Machine-learning estimates, not calculations

Task: estimate the ML-estimated r²SCAN+rVV10 result for P6/mmm LaGa2(0001) on Pm-3m LaAlO3(110) (remark: this method failed a lab check: work of separation).
Answer: work per unit area to separate the interface into two free surfaces 1.42 J/m2

Q: What does ML-estimated r²SCAN+rVV10 give for a TiGe2 (111)/KO (110) stack (remark: this method failed a lab check: work of separation)?
A: The work per unit area to separate the interface into two free surfaces is 0.69 J/m2.

Task: estimate the ML-estimated r²SCAN+rVV10 result for an YPt2 (110)/Ti2GaC (0001) stack.
Answer: work per unit area to separate the interface into two free surfaces 4.37 J/m2

Q: What does ML-estimated r²SCAN+rVV10 give for P63/mmc Tc(10-11) on Fm-3m Ag(110)?
A: The work per unit area to separate the interface into two free surfaces is 2.97 J/m2.

Task: estimate the ML-estimated r²SCAN+rVV10 result for Fm-3m NdSb(100) on P4mm BaTiO3(100) (remark: this method failed a lab check: work of separation).
Answer: work per unit area to separate the interface into two free surfaces 1.15 J/m2

Q: What does ML-estimated r²SCAN+rVV10 give for a TbMg (100)/Ru5Si3 (010) stack?
A: The work per unit area to separate the interface into two free surfaces is 3.87 J/m2.

Task: estimate the ML-estimated r²SCAN+rVV10 result for a ScAs (100)/CuS (0001) stack.
Answer: work per unit area to separate the interface into two free surfaces 1.11 J/m2

Task: estimate the ML-estimated r²SCAN+rVV10 result for a MoC (10-10)/Li2AgSb (100) stack (remark: this method failed a lab check: work of separation).
Answer: work per unit area to separate the interface into two free surfaces 1.79 J/m2

Q: What does ML-estimated r²SCAN+rVV10 give for a NbAs (001)/Bi2SiO5 (100) stack (remark: this method failed a lab check: work of separation)?
A: The work per unit area to separate the interface into two free surfaces is 3.49 J/m2.

Q: What does ML-estimated r²SCAN+rVV10 give for a Ru (10-11)/NaInS2 (10-14) stack (remark: this method failed a lab check: work of separation)?
A: The work per unit area to separate the interface into two free surfaces is 2.12 J/m2.

Q: What does ML-estimated r²SCAN+rVV10 give for a RuO2 (110)/Nb3B4 (001) stack?
A: The work per unit area to separate the interface into two free surfaces is 4.98 J/m2.

Q: What does ML-estimated r²SCAN+rVV10 give for a SrHg (100)/CoSi2 (111) stack?
A: The work per unit area to separate the interface into two free surfaces is 2.24 J/m2.